# Output of a DFT surrogate for known or invented materials

ML-HSE run on As2PbS4 (#15) finished: estimated energy gap = 2.2 eV
ML-r2SCAN+rVV10 with HSE06 band edges run on film of Mo(110) [Im-3m] on CaB2O4(101) [Pbcn] (remark: this method failed a lab check) finished: n-type barrier height = 2.5 eV
ML-r2SCAN+U run on Ba2Sc4CoPtS10 (Cmmm) (remark: without LO-TO splitting) finished: highest optical phonon frequency at Γ = 393 cm-1
ML-r²SCAN run on In3V/a-Al2O3 (remark: a learned potential made the glass) finished: unrelaxed work of separation = 0.5 J m⁻²
ML-r²SCAN run on Fe49Ta10B41 glass (at.%) (remark: a learned potential made the glass) finished: formation energy per atom = -0.1 eV atom⁻¹
ML-r²SCAN run on Cs2Mg(H2P2O7)2·2H2O (#2) finished: hole effective mass mh* = 22 m0
ML-r2SCAN+rVV10 run on amorphous Te64Si24Sb12 oxide (remark: a learned potential made the glass) finished: elastic modulus (E) = 52 GPa
ML-r2SCAN with HSE06 band edges run on Nb3Rh on top of GaN(0001) (remark: this method failed a lab check) finished: n-type barrier height = 0.6 eV
ML-r2SCAN+rVV10 run on amorphous Ge36Te34Se30 (remark: a learned potential made the glass) finished: elastic modulus (E) = 21 GPa
ML-r²SCAN run on Na5LiAl2F12 (R3) finished: static εr = 8
ML-r²SCAN run on Fe68Ta5B27 glass (at.%) (remark: a learned potential made the glass; the modulus is about 15% above a fully relaxed glass's) finished: elastic modulus (E) = 195 GPa
ML-RPBE run on AgRuSc2 (#123), (100) face finished: ΔE_CO* (RPBE) = -2.2 eV
ML-r²SCAN run on O4Sc2Sr (#21) (remark: without LO-TO splitting) finished: highest optical phonon frequency at Γ = 664 cm-1
ML-r2SCAN+rVV10 run on Br2Cs2I4Re (#139) finished: electron effective mass m* = 3 m0
an ML model of a learned potential run on Ge29As10Te23Se25S13 glass (at.%) finished: mass density (ρ) = 4.4 g/cm³
ML-r2SCAN+U run on CrGePO6 (P42nm), at 300 K finished: isotopically pure κph = 34 W/(m·K)
ML-r²SCAN run on C2GeIr5Pd2 (#127), Ge_Pd + Pd_Ge antisite pair, charge: 0 finished: swap energy ΔE_swap for two nearby atoms = 1.7 eV
ML-r²SCAN run on Pd2InGe (Cm) finished: K0 = 116 GPa
ML-r2SCAN+rVV10 with HSE06 band edges run on BiOF(001) [P4/nmm] covered by GaF3(11-20) [R-3c] finished: VBO (film relative to the substrate) = -3.3 eV
ML-r2SCAN+rVV10 with HSE06 band edges run on monolayer BiOBr on Pt(111) (remark: this method failed a lab check) finished: n-type barrier height = 0.2 eV
ML-r2SCAN+rVV10 run on (SnO2)0.633(Al2O3)0.266(WO3)0.101 glass (remark: a learned potential made the glass) finished: formation energy per atom = -2.3 eV atom⁻¹
ML-r²SCAN run on Se3Tl2 (#9), (001) face finished: valence band maximum below the vacuum level = 4.5 eV
ML-r²SCAN run on Ba3Sc2TaMo2O13 (C2/c) (remark: without LO-TO splitting) finished: highest optical phonon frequency at Γ = 830 cm-1
ML-HSE run on Bi4Hf3Pd4 (#121) finished: estimated energy gap = 0.4 eV